- RuIr3O8 in Immm, (211) surface: ML-r2SCAN work function 5.53 eV
- CaPdCu4 in P-6m2, No. 187, (10-10) slab: ML-r2SCAN work function 3.16 eV